| formula | theory | remark | n-type SBH [eV] |
|---|---|---|---|
| MgI₂(0001) (P-3m1) contacted by Co₂FeGa(110) (Fm-3m) | ML-r²SCAN+rVV10 with HSE06 band edges | this method failed a lab check | 1.30 |
| AlAs(110) (F-43m) contacted by WC(10-11) (P-6m2) | ML-r²SCAN+rVV10 with HSE06 band edges | this method failed a lab check | 0.89 |
| GaGeTe(0001) (R-3m) contacted by W₂C(111) (Pbcn) | ML-r²SCAN+rVV10 with HSE06 band edges | this method failed a lab check | 0.52 |
| CdS(110) (F-43m) contacted by Ir₂P(110) (Fm-3m) | ML-r²SCAN+rVV10 with HSE06 band edges | this method failed a lab check | 0.17 |
| CaF₂(110) (Fm-3m) contacted by Ag₂F(01-11) (P-3m1) | ML-r²SCAN+rVV10 with HSE06 band edges | this method failed a lab check | 4.51 |
| BiNbO₄(010) (Pnna) contacted by YIr₂(100) (Fd-3m) | ML-r²SCAN+rVV10 with HSE06 band edges | this method failed a lab check | 0.80 |
| LaAlO₃(01-12) (R-3c) contacted by Au(100) (Fm-3m) | ML-r²SCAN+rVV10 with HSE06 band edges | this method failed a lab check | 3.09 |
| ZrS₂(0001) (P-3m1) contacted by ZrIr₃(110) (Pm-3m) | ML-r²SCAN+rVV10 with HSE06 band edges | this method failed a lab check | 0.25 |
| CuInSe₂(101) (I-42d) contacted by Pt₃Si(10-1) (C2/m) | ML-r²SCAN+rVV10 with HSE06 band edges | this method failed a lab check | 0.08 |
| Ba₂PbO₄(001) (I4/mmm) contacted by CoSi(100) (P2₁3) | ML-r²SCAN+rVV10 with HSE06 band edges | this method failed a lab check | -0.09 |
| SiO₂(101) (I-42d) contacted by Mo₃Ga(100) (Pm-3n) | ML-r²SCAN+rVV10 with HSE06 band edges | this method failed a lab check | 2.90 |
| HoAuSn(110) (F-43m) contacted by Ti₂GaC(0001) (P6₃/mmc) | ML-r²SCAN+rVV10 with HSE06 band edges | this method failed a lab check; 4f levels left out | 0.11 |
| InS(010) (Pnnm) contacted by Pt₂Si(100) (I4/mmm) | ML-r²SCAN+rVV10 with HSE06 band edges | this method failed a lab check | 0.95 |
| FeSi₂(110) (Cmce) contacted by TbMg(110) (Pm-3m) | ML-r²SCAN+rVV10 with HSE06 band edges | this method failed a lab check; 4f levels left out | 1.11 |
| P6/mmm NbB2(0001) on Pna21 ZnGeN2(010) | ML-r²SCAN+rVV10 with HSE06 band edges | this method failed a lab check | 0.82 |
| SiO₂(101) (P4₁2₁2) contacted by ThTe(110) (Pm-3m) | ML-r²SCAN+rVV10 with HSE06 band edges | this method failed a lab check | 2.24 |